Estimated by a model fitted to DFT

estimated r²SCAN+rVV10 run on cubic Mg₂Sn(111)/cubic Rb₂TeCl₆(111) interface finished: work of separation W_sep = 0.65 J/m²